ML-r2SCAN+rVV10 with HSE06 band edges gives V on Zn's site in Zn4SeS3 [R3m] (remark: further charges may be stable) a transition level ε(+1/0) measured down from the CBM of 1.28 eV.
ML-r2SCAN+rVV10 gives gold(001) on top of Mo-terminated dimolybdenum boride (001) (remark: this method failed a lab check) an angle of contact of 0 degrees.
ML-r2SCAN+U predicts that ZnNi2Au2F13 [R3m] has an estimated band gap including spin-orbit coupling of 0.04 eV.
ML-r2SCAN predicts that V6AuIn [Pm-3] has a ratio of bulk modulus to shear modulus of 1.81.
ML-r2SCAN+rVV10 gives Ta4S9Br8 [P4_32_12] an estimated direct gap Eg^dir of 1.63 eV.
ML-r2SCAN shifted to the HSE06 gap gives Li5H4F [R-3m] a direct absorption coefficient at 589 nm of 0.0 per μm.
ML-r2SCAN+rVV10 with HSE06 band edges gives the orthorhombic palladium tetrafluoride (110)/cubic magnesium sulfide (100) interface a conduction band discontinuity ΔEc (positive if higher in PdF4) of -2.13 eV.
ML-r2SCAN predicts that La2Au12Mn7 [I4/mmm] has an RMS Fermi velocity of 4.37 ×10⁵ m/s.
ML-r2SCAN+rVV10 gives Tl2HgSiSe4 [I-42m] a basal-plane hole effective mass of 0.44 m₀.
ML-r2SCAN+rVV10 and r2SCAN gives La6GaBiSe6S6 [P2_1] an average longitudinal optical (LO) phonon energy of 26.3 meV.
ML-r2SCAN gives Sc2TiPd9 [P4/mmm] a width of the hyperbolic frequency range of 0.000 eV.
ML-r2SCAN predicts that Mn2Be6Si [P-3m1] has a real part of the dielectric function at 633 nm of 3.5.
ML-r2SCAN+rVV10 predicts that CuC3NH4At [P21/m] has a C12 of 12 GPa.
ML-r2SCAN gives Sc2Rh5Ir [Pbam] a C44 of 133.7 GPa.
ML-r2SCAN predicts that Ba2AlVO6 [Fm-3m] has a highest infrared intensity among the vibrational modes of 8843 km/mol.
ML-r2SCAN gives Zr6In5Ni [Immm] an Im ε_inter at ħω = 3 eV of 15.2.